Ca2CrO6Ta (Fm-3m) was studied in ML-r2SCAN+U, where its distance to the next conduction band of its spin equals 0.38 eV.

Within ML-r2SCAN, AlLa4PdZn2 (R-3m) is found to have an interband ε2 (1 eV) of 34.9.

CdCoO7P2 (P1) was studied in ML-HSE06, where its predicted least direct gap equals 4.81 eV.

C12H18Cl4N4Hg (P-1) was studied in ML-r2SCAN+SOC, where its conduction spin splitting equals 0.0 meV.

Within ML-r2SCAN, AuN3Y4 (P6_3/mmc) is found to have an interband ε2 (3 eV) of 5.38.

LiAgSiS3 (Pm) was studied in ML-r2SCAN+rVV10 and r2SCAN, where its largest longitudinal e equals 0.25 C/m².

Within ML-r2SCAN, a neutral N-site vacancy (VN) in N3NdW (Pna2_1) (remark: 4f moments left out) is found to have a change of the net moment by a vacancy of 0.002 μB.

Within ML-r2SCAN+U, Mg3NiO4 (Cm) is found to have a predicted gap slope with log volume of -0.92 eV.